Surrogate-model predictions

Q: What does surrogate r2SCAN+rVV10 give for P42/mnm Ti2N(110) on Fm-3m Rb2TeCl6(111) (remark: this method failed a lab check: work of separation)?
A: The work of separation is 2.16 J/m².

Q: What does surrogate r2SCAN+rVV10 give for t-HfO$_2$(001) covered by LaNi$_2$(110) (remark: this method failed a lab check: work of separation)?
A: The work of separation is 1.69 J/m².

Q: What does surrogate r2SCAN+rVV10 give for Fm-3m CaSe(100) on I4/mmm Rb2HgO2(001)?
A: The work of separation is 0.45 J/m².

Q: What does surrogate r2SCAN+rVV10 give for Ar(111) covered by Ti$_3$SiC$_2$(0001) (remark: this method failed a lab check: work of separation)?
A: The work of separation is 0.22 J/m².

Q: What does surrogate r2SCAN+rVV10 give for Bi$_2$SiO$_5$(100) covered by Ir$_2$P(110) (remark: this method failed a lab check: work of separation)?
A: The work of separation is 1.67 J/m².

Q: What does surrogate r2SCAN+rVV10 give for Ga(010) on TaSi2(10−11) (C40 structure) (remark: this method has passed no lab check, and failed one on pairs that react)?
A: The work of separation is 2.35 J/m².

Task: estimate the surrogate r2SCAN+rVV10 result for P63/mmc CuS(0001) on P-3m1 MgO2H2(0001) (remark: this method failed a lab check: work of separation).
Answer: work of separation 0.38 J/m²

Task: estimate the surrogate r2SCAN+rVV10 result for YB$_{12}$(110) covered by NdHg(110).
Answer: work of separation 3 J/m²